Surrogate-model predictions

Calculations on vacancy-mediated nitrogen diffusion on the phosphorus sublattice in GaP in F-43m (zinc-blende, charge state +1) with estimated DFT (r2SCAN) yield a migration barrier of 2.76 eV.
Calculations on manganese hopping between interstitial positions in Al₂O₃ in R-3c (corundum, charge state +2) with ML-predicted hybrid DFT (HSE06) yield a migration barrier of 3.44 eV.
With ML-predicted hybrid DFT (HSE06), we obtain for an aluminum atom occupying a lanthanum lattice site adjacent to an indium atom occupying a lanthanum lattice site (AlLa–InLa) in hexagonal La₂O₃ (remark: shallow levels aren't counted) a (1+/0) charge transition level above the VBM of 0.66 eV.
With surrogate hybrid DFT (HSE06), we obtain for a beryllium atom occupying an indium lattice site adjacent to a lithium atom occupying an indium lattice site (BeIn–LiIn) in cubic In₂O₃ a binding energy for neutral pair from neutral constituents (isolated defects minus complex) of 1.35 eV.
Calculations on a silicon atom occupying a gallium lattice site adjacent to a vanadium interstitial defect in cubic GaAs with surrogate hybrid DFT (HSE06) (remark: shallow levels aren't counted) yield a (1+/0) charge transition level below the CBM of 0.13 eV.
With ML-estimated hybrid DFT (HSE06), we obtain for copper hopping between interstitial positions in SiC in P6₃mc (4H, charge state +2) a migration barrier of 1.72 eV.
With ML-estimated hybrid DFT (HSE06), we obtain for a silver atom occupying a calcium lattice site adjacent to an oxygen atom occupying a fluorine lattice site (AgCa–OF) in fluorite CaF₂ a binding energy for (Ag_Ca–O_F) (q = -1) from Ag_Ca (q = -1) + O_F (q = 0) (isolated defects minus complex) of 0.57 eV.
Calculations on an aluminum atom occupying a gallium lattice site adjacent to a vanadium interstitial defect in wurtzite GaN with estimated hybrid DFT (HSE06) yield a binding energy for (Al_Ga–vanadiumᵢ) (q = 0) from Al_Ga (q = 0) + vanadiumᵢ (q = 0) (isolated defects minus complex) of 0.07 eV.
With ML-estimated hybrid DFT (HSE06), we obtain for W on B's site next to a vacancy of B in BN in F-43m a binding energy for (W_B–Va_B) (q = 0) from W_B (q = +1) + Va_B (q = -1) (isolated defects minus complex) of 4.38 eV.
With ML-hybrid DFT (HSE06), we obtain for a lithium atom occupying a germanium lattice site adjacent to a manganese interstitial defect (Li_Ge–Mnᵢ) in quartz-type GeO₂ (remark: shallow levels aren't counted) a (0/2-) charge transition level below the CBM of 1.82 eV.
Calculations on a vacant oxygen site adjacent to a sodium interstitial defect (Va_O–Naᵢ) in α-quartz SiO₂ with estimated hybrid DFT (HSE06) yield a binding energy for (Va_O–Naᵢ) (q = 0) from Va_O (q = 0) + Naᵢ (q = 0) (isolated defects minus complex) of 1.35 eV.
Calculations on a tin atom occupying a zinc lattice site adjacent to a hydrogen interstitial defect (Sn_Zn–Hᵢ) in zinc-blende ZnSe in F-43m with surrogate hybrid DFT (HSE06) (remark: shallow levels aren't counted) yield a (3+/1+) charge transition level below the CBM of 1.82 eV.
With ML-predicted hybrid DFT (HSE06), we obtain for a chromium interstitial defect adjacent to a copper interstitial defect (Crᵢ–Cuᵢ) in diamond cubic Si in Fd-3m a binding energy for Fermi energy at mid-gap (isolated defects minus complex) of 0.12 eV.
With ML-hybrid DFT (HSE06), we obtain for a substitutional silver dopant adjacent to a substitutional aluminum dopant (AgC–AlC) in C in Fd-3m a binding energy for neutral pair from neutral constituents (isolated defects minus complex) of 4.58 eV.
Calculations on boron hopping between interstitial positions in GaSb in F-43m (zinc-blende, charge state +3) with ML-predicted hybrid DFT (HSE06) yield a migration barrier of 1.01 eV.
Calculations on a titanium-vacancy complex (TiGe–VGe) in diamond-cubic Ge with ML-hybrid DFT (HSE06) (remark: shallow levels aren't counted) yield a (1-/2-) charge transition level below the CBM of 0.45 eV.
With estimated DFT (r2SCAN), we obtain for vacancy-mediated oxygen diffusion on the titanium sublattice in Ti in P6₃/mmc (hcp) a migration barrier of 1.22 eV.
Calculations on Se migration by the interstitial mechanism in BeO in P63mc (wurtzite, charge -2) with ML-predicted DFT (r2SCAN) yield a migration barrier of 2.27 eV.
With ML-predicted hybrid DFT (HSE06), we obtain for a phosphorus atom occupying an oxygen lattice site adjacent to a titanium atom occupying a hafnium lattice site (PO–TiHf) in monoclinic HfO₂ in P2₁/c a binding energy for Fermi energy at the conduction band edge (isolated defects minus complex) of -0.19 eV.
Calculations on a fluorine atom occupying an oxygen lattice site adjacent to a phosphorus atom occupying an oxygen lattice site (FO–PO) in ceria (CeO₂) with ML-predicted hybrid DFT (HSE06) yield a binding energy for (F_O–P_O) (q = +8) from F_O (q = +1) + P_O (q = +7) (isolated defects minus complex) of -0.65 eV.
Calculations on a cadmium atom occupying a silicon lattice site adjacent to an yttrium atom occupying a silicon lattice site (CdSi–YSi) in Si₂N₂O in Cmc2₁ with surrogate hybrid DFT (HSE06) (remark: shallow levels aren't counted) yield a (0/1-) charge transition level above the VBM of 1.41 eV.
With ML-predicted hybrid DFT (HSE06), we obtain for a niobium atom occupying an indium lattice site adjacent to a tungsten atom occupying an indium lattice site (NbIn–WIn) in CuAu-type In₀.₅Ga₀.₅As (alloy in an ordered configuration) a binding energy for Fermi energy at the valence band edge (isolated defects minus complex) of -0.58 eV.
With ML-predicted hybrid DFT (HSE06), we obtain for a scandium atom occupying an aluminum lattice site adjacent to a lithium interstitial defect (Sc_Al–Liᵢ) in B3 AlAs a binding energy for (Sc_Al–Liᵢ) (q = +1) from Sc_Al (q = 0) + Liᵢ (q = +1) (isolated defects minus complex) of 0.13 eV.
With ML-hybrid DFT (HSE06), we obtain for an yttrium atom occupying a zinc lattice site adjacent to a vacant oxygen site (YZn–VO) in wurtzite ZnO (remark: shallow levels aren't counted) a (3+/1+) charge transition level above the VBM of 1.13 eV.
Calculations on a chlorine interstitial defect adjacent to a lithium interstitial defect (Clᵢ–Liᵢ) in β-Ga₂O₃ with estimated hybrid DFT (HSE06) yield a binding energy for Fermi energy at the conduction band edge (isolated defects minus complex) of 0.9 eV.
With ML-predicted hybrid DFT (HSE06), we obtain for a tin atom occupying a molybdenum lattice site adjacent to a hydrogen interstitial defect (Sn_Mo–Hᵢ) in 2H-MoS₂ (remark: shallow levels aren't counted) a (0/1-) charge transition level above the VBM of 0.06 eV.
With ML-predicted DFT (r2SCAN), we obtain for gallium hopping between interstitial positions in LiTaO₃ in R3c (rhombohedral, charge state +1) a migration barrier of 0.94 eV.
With ML-estimated DFT (r2SCAN), we obtain for cobalt hopping between interstitial positions in CdTe in F-43m (zinc-blende, charge state 0) a migration barrier of 0.36 eV.
Calculations on a hafnium atom occupying a gallium lattice site adjacent to a lithium atom occupying a zinc lattice site (HfGa–LiZn) in InGaZnO₄ in P2/m (alloy in an ordered configuration) with estimated hybrid DFT (HSE06) yield a binding energy for (Hf_Ga–Li_Zn) (q = +1) from Hf_Ga (q = +1) + Li_Zn (q = 0) (isolated defects minus complex) of 0.15 eV.
With surrogate DFT (r2SCAN), we obtain for Ru migration by the interstitial mechanism in Cu2O in Pn-3m (cuprite, charge +3) a migration barrier of 1.07 eV.
With estimated hybrid DFT (HSE06), we obtain for S on Ge's site next to Sb on Si's site in zinc-blende SiGe in F-43m (an ordered alloy) (remark: shallow levels aren't counted) a (1+/0) charge transition level above the VBM of 1.04 eV.
Calculations on Br on O's site next to Mg on Si's site in HfSiO4 in I41/amd with ML-hybrid DFT (HSE06) yield a binding energy for Fermi energy at the valence band edge (isolated defects minus complex) of 1.98 eV.